Surrogate-model predictions

P-3m1 HfTe2(0001) on P63/mmc AuSn(10-11) | ML-estimated r2SCAN+rVV10 | work of separation 0.58 J m-2
NaCl-type InTe(111) deposited on rhombohedral NaYS₂(0001) | ML-estimated r2SCAN+rVV10 (remark: this method failed a lab check: work of separation) | work of separation 0.37 J m-2
hexagonal Zr₅Al₃C(101̄0) deposited on hexagonal Tb(101̄1) | ML-estimated r2SCAN+rVV10 | work of separation 2.49 J m-2
I4/m Ti5Te4(100) on F-43m CdS(110) | ML-estimated r2SCAN+rVV10 (remark: this method failed a lab check: work of separation) | work of separation 0.3 J m-2
cubic CoSi(100) deposited on bcc Cr(111) | ML-estimated r2SCAN+rVV10 | work of separation 3.7 J m-2
fcc Cu(100) deposited on layered LiNbO₂(0001) | ML-estimated r2SCAN+rVV10 (remark: this method failed a lab check: work of separation) | work of separation 1 J m-2
triclinic HfZrO₄(110) [baddeleyite (110)] deposited on zircon-type TaBO₄(110) | ML-estimated r2SCAN+rVV10 | work of separation 1.35 J m-2
cubic PtP₂(110) deposited on tetragonal CuAlSe₂(110) | ML-estimated r2SCAN+rVV10 | work of separation 1.53 J m-2
orthorhombic PtGeSe(010) deposited on cubic Mg₃P₂(100) | ML-estimated r2SCAN+rVV10 | work of separation 0.9 J m-2
P-421c Pd4S(110) on P4/mmm MnIr(110) | ML-estimated r2SCAN+rVV10 | work of separation 4.02 J m-2
Im-3m Ta(110) on Pa-3 PdSb2(110) | ML-estimated r2SCAN+rVV10 | work of separation 3.37 J m-2
face-centered cubic Au(100) deposited on orthorhombic PdSi(011) | ML-estimated r2SCAN+rVV10 | work of separation 2.49 J m-2
3C-Ag(110) deposited on tetragonal Nb₃Si₂(100) | ML-estimated r2SCAN+rVV10 | work of separation 2.49 J m-2
fluorite-type PtIn₂(111) deposited on marcasite-type NiSb₂(010) | ML-estimated r2SCAN+rVV10 | work of separation 1.41 J m-2
orthorhombic YGe₃(001) deposited on cubic LaMg₂(111) | ML-estimated r2SCAN+rVV10 | work of separation 2.21 J m-2
orthorhombic Mg₂SiO₄(101) deposited on B3 BeTe(110) | ML-estimated r2SCAN+rVV10 | work of separation 1.39 J m-2
pyrite CuS₂(110) deposited on rhombohedral Al₂O₃(011̄2) | ML-estimated r2SCAN+rVV10 (remark: this method failed a lab check: work of separation) | work of separation 0.56 J m-2
orthorhombic ScSi(111) deposited on cubic NaF(100) | ML-estimated r2SCAN+rVV10 (remark: this method failed a lab check: work of separation) | work of separation 0.56 J m-2
VC(110) with a Nb(110) overlayer | ML-estimated r2SCAN+rVV10 (remark: this method has passed no lab check, and failed one on pairs that react) | work of separation 5.35 J m-2
hexagonal Ru(0001) deposited on orthorhombic ZrPtGe(001) | ML-estimated r2SCAN+rVV10 | work of separation 4.13 J m-2
CsCl-type TiRe(100) deposited on trigonal PtSe₂(0001) | ML-estimated r2SCAN+rVV10 | work of separation 2.57 J m-2
tetragonal BAsO₄(100) deposited on tetragonal SrAu₂O₄(112) | ML-estimated r2SCAN+rVV10 | work of separation 1.24 J m-2
tetragonal WSi₂(110) deposited on cubic CoAl(111) | ML-estimated r2SCAN+rVV10 | work of separation 4.93 J m-2
face-centered cubic Al(111) deposited on NaCl-type LiI(110) | ML-estimated r2SCAN+rVV10 (remark: this method failed a lab check: work of separation) | work of separation 0.29 J m-2
Fm-3m ZrO2(110) on Cmcm NaAlF4(010) | ML-estimated r2SCAN+rVV10 | work of separation 1.28 J m-2
Fd-3m ZnRh2O4(100) on I4/mcm Ba3TiS5(001) | ML-estimated r2SCAN+rVV10 | work of separation 1.44 J m-2
ZnGa₂O₄(001) with an Ir(001) overlayer | ML-estimated r2SCAN+rVV10 (remark: this method failed a lab check: a work of adhesion's change between two substrates) | work of separation 1.57 J m-2
hexagonal Mg(0001) deposited on skutterudite IrSb₃(110) | ML-estimated r2SCAN+rVV10 (remark: this method failed a lab check: work of separation) | work of separation 1.69 J m-2
cubic PmPo(100) deposited on tetragonal Nb₄N₅(001) | ML-estimated r2SCAN+rVV10 | work of separation 1.47 J m-2
P63/mmc Mo2GaC(10-10) on Fm-3m LiF(100) | ML-estimated r2SCAN+rVV10 (remark: this method failed a lab check: work of separation) | work of separation 0.31 J m-2
orthorhombic Ir₂Si(010) deposited on cubic ScB₁₂(100) | ML-estimated r2SCAN+rVV10 | work of separation 3.89 J m-2
hexagonal MoP(101̄1) deposited on bct In(110) | ML-estimated r2SCAN+rVV10 | work of separation 2.37 J m-2